formula; symmetry; theory; result
NaHf2N3; P63/mmc, No. 194; ML-r2SCANh; electronic permittivity 6.05
Zr2CoPtZn; P21/m, No. 11; ML-r2SCAN; shear modulus 38.9 GPa